Surrogate-model predictions

With surrogate r2SCAN, we obtain for vacancy-assisted diffusion of substitutional Fe on Zn sites in zinc-blende ZnSe (q = -3) a migration barrier of 1.29 eV.

Calculations on an Al–Zn defect pair (AlIn–ZnGa) in CuAu-type In0.5Ga0.5As (ordered alloy phase) with ML-predicted HSE06 yield a complex binding energy (isolated defects minus complex) for neutral pair from neutral constituents of -0.01 eV.

Calculations on a Be–Mo defect pair (BeB–MoB) in zinc-blende boron nitride with ML-predicted HSE06 yield a complex binding energy (isolated defects minus complex) for Be_B^{-} + Mo_B^{0} ⇌ (Be_B–Mo_B)^{-} of 0.28 eV.

Calculations on Be on Hf's site next to a vacancy of Hf in HfO2 (space group Pca21) with estimated HSE06 yield a complex binding energy (isolated defects minus complex) for Be_Hf^{2-} + V_Hf^{4-} ⇌ (Be_Hf–V_Hf)^{6-} of -0.66 eV.

With estimated r2SCAN, we obtain for Sn diffusing interstitially in zinc-blende ZnS (q = +2) a migration barrier of 0.99 eV.

Calculations on a N–Sb defect pair (NC–SbSi) in 3C-carborundum (space group F-43m) with estimated HSE06 yield a complex binding energy (isolated defects minus complex) for neutral pair from neutral constituents of 0.34 eV.

Calculations on a Cu–O defect pair (Cu_Ga–O_i) in zinc-blende gallium monoarsenide with ML-HSE06 yield a complex binding energy (isolated defects minus complex) for Cu_Ga^{0} + O_i^{0} ⇌ (Cu_Ga–O_i)^{0} of 0.25 eV.

Calculations on vacancy-assisted diffusion of substitutional F on P sites in zinc-blende gallium monophosphide (q = +1) with ML-predicted r2SCAN yield a migration barrier of 2.63 eV.

With ML-estimated HSE06, we obtain for Ca on Zr's site next to Re on Zr's site in monoclinic ZrO2 (space group P21/c) a complex binding energy (isolated defects minus complex) for Ca_Zr^{0} + Re_Zr^{3+} ⇌ (Ca_Zr–Re_Zr)^{3+} of 0.29 eV.

Calculations on a F–Sc defect pair (FO–ScSi) in alpha-quartz silicon(IV) oxide with estimated HSE06 (remark: shallow levels aren't counted) yield a (2−/0) thermodynamic transition level below the conduction band edge of 1.22 eV.

Calculations on an I–Mo defect pair (IO–MoTi) in antiferrodistortive strontium titanium trioxide with ML-estimated HSE06 yield a complex binding energy (isolated defects minus complex) for neutral pair from neutral constituents of 0.04 eV.

Calculations on a C–Pd defect pair (CSi–PdSi) in diamond cubic elemental silicon with estimated HSE06 yield a complex binding energy (isolated defects minus complex) for neutral pair from neutral constituents of 0.62 eV.